{"compound": "O₄₈Pb₁₆PtTi₁₅", "space_group": "I4mm", "method": "ML-HSE06", "estimated electronic band gap [eV]": 2.6}
{"compound": "As₂BaBe₈P₄", "space_group": "I-4m2", "method": "ML-evGW0", "estimated electronic band gap [eV]": 1.3}
{"compound": "La(OH)₃ (lanthanum hydroxide)", "space_group": "P6₃/m", "method": "ML-HSE06", "estimated electronic band gap [eV]": 5.4}
{"compound": "C16H19ClO2S", "space_group": "P-1", "method": "ML-HSE06", "estimated electronic band gap [eV]": 4.5}
{"compound": "KLi₃Se₄Ti", "space_group": "P-43m", "method": "ML-HSEsol", "estimated electronic band gap [eV]": 3.3}
{"compound": "BaK₄O₄", "space_group": "C2/m", "method": "ML-HSE06", "estimated electronic band gap [eV]": 2.9}
{"compound": "AsPSe₅", "space_group": "P4/n", "method": "ML-DD-RSH-CAM", "estimated electronic band gap [eV]": 2.1}
{"compound": "CuI₂OY", "space_group": "P2₁/m", "method": "ML-HSE06", "estimated electronic band gap [eV]": 3.1}